| compound | space group | system | method | remark | result |
|---|---|---|---|---|---|
| Au2 Ga1 Ge1 Y1(111) surface | P4/nmm | - | ML-DFT-r2SCAN | - | work function 4.2 eV |
| La5 N6 Sc1(10-1) surface | C2/m | - | ML-DFT-r2SCAN | - | surface energy 0.6 J/m² |
| amorphous Ta0.65B0.31Hf0.04O2.17 | - | - | ML-DFT-r2SCAN | a learned potential made the glass | static dielectric constant 14 |
| C16H13BrOS(101) surface | Cc | - | ML-DFT-r2SCAN | - | ionization energy 5.3 eV |
| Sc4Al3GaO12 | Pnma | - | ML-DFT-r2SCAN | - | static dielectric constant 18 |
| Cd2 K11 Na33 Sb20 Zn6 | P-1 | - | ML-r2SCAN+rVV10 | - | shear modulus 14 GPa |
| amorphous Si90Sc10 oxide | - | - | ML-DFT-r2SCAN | a learned potential made the glass | estimated gap with tail states 4.8 eV |
| Bi1 La1 P1 Zn2(001) surface | P4/nmm | - | ML-DFT-r2SCAN | - | work function 4.2 eV |
| Si0.875Sn0.125/In0.25Al0.75P on In0.25Al0.75P(001) | - | - | ML-HSE06 with spin–orbit coupling | this method failed a lab check | electron barrier from the first layer into the second 0.2 eV |
| amorphous SiO2/HfO2 with an oxide layer of 75% Ba and 25% Ge | - | - | ML-DFT-r2SCAN | a learned potential made the glass; this method failed a lab check; the HfO2 is largely crystalline | threshold shift -1.13 V |
| amorphous 71HfO2–14.8Nb2O5–14.2Lu2O3 (mol%) | - | - | ML-r2SCAN with HSE06's shift | a learned potential made the glass; this method failed a lab check | estimated Tauc gap 4.4 eV |
| amorphous Te0.38Ge0.35Ga0.14Se0.13 | - | - | ML-r2SCAN+D3 | a learned potential made the glass | estimated gap without tail states 1.2 eV |
| Ga7BN8 | Cm | Rh on Ga's site | an ML model of the study of a defect (r2SCAN, against HSE06's band edges) | further charges may be stable | defect's formation energy in mid-gap, under the growth that favours it 4.8 eV |
| TiS2/monolayer PtS2 contact | - | - | ML-r2SCAN+rVV10 with HSE06 band edges | this method failed a lab check | electron barrier 1.6 eV |
| Co7 Ni9(100) surface | I4/mmm | - | ML-DFT-r2SCAN | - | surface energy 2.6 J/m² |
| Cu2MgSiS4(010) [Pmn21] with a C(100) [Fd-3m] overlayer | - | - | ML-r2SCAN+rVV10 | this method failed a lab check | work of separation 1.5 J/m² |